Formula	Symmetry	System	Method	Remark	Result
crystalline Zr3TiC4 on amorphous HfSiO4	-	-	ML-r2SCAN meta-GGA	a learned potential made the glass; this method failed a lab check	gate electrode EWF 4.52 eV
BaSnO3/BaxSr1−xTiO3 (x = 0.5) interface, strained to LaAl0.75Sc0.25O3 (001)	-	-	an ML model of a dielectric-dependent hybrid+SOC	this method failed a lab check	valence-band edge of BaSnO3 above that of Ba0.5Sr0.5TiO3 -0.91 eV
olivine-type Mg2GeSe4	-	Ge-site Mn	ML-DD-RSH-CAM	further charges may be stable	ε(0/1−) − E_v 0.94 eV
Mo dissolved in Co (hcp) at 650 K	-	-	ML-r2SCAN meta-GGA	-	free energy change per solute atom on segregation from the bulk to grain boundaries -0.25 eV
melt-quenched amorphous magnesium strontium yttrium oxynitride (Mg0.61Sr0.22Y0.17O0.945N0.093)	-	-	ML-HSE06 hybrid DFT	a learned potential made the glass	estimated E_g (with band tails) 3.42 eV
La-Zn-In compound La3ZnIn3	#12	-	ML-r2SCAN meta-GGA	-	unscreened plasma frequency 1.72 eV
amorphous Si53Te27B20 oxynitride with 52% N	-	-	ML-r2SCAN meta-GGA	a learned potential made the glass	static relative permittivity ε_r 8.9
Mo7WSe7SO8	Pca21	-	ML-r2SCAN+rVV10	-	α_V/3 at 300 K 6.6 ppm/°C